Surrogate-model predictions

* RhSi(110) (P2_13)/Pd(100) (Fm-3m) interface: estimated r²SCAN+rVV10 work of separation 4 J/m2
* Fd-3m LaNi2(110) on Pm-3m TiRu(110): estimated r²SCAN+rVV10 work of separation 3.7 J/m2
* Ba(110) on TaN-ended TaN(10−11) (tungsten carbide structure): estimated r²SCAN+rVV10 (remark: this method has passed no lab check, and failed one on pairs that react) work of separation 2.1 J/m2
* NiSi2(111) (Fm-3m)/MgV2O6(001) (C2/m) interface: estimated r²SCAN+rVV10 (remark: this method failed a lab check: work of separation) work of separation 0.9 J/m2